# Approximate values from a learned model for real and hypothetical materials

formula, space group, system, functional, heat capacity weighted anharmonic linewidth percent of frequency
AgZn(CO₃)₂, "P-1, triclinic", at a temperature of 300 K, ML-r2SCAN, 2.60
Sr₆Te₃Se₂S, "C2/m, monoclinic", at a temperature of 300 K, ML-r2SCAN+rVV10, 1.05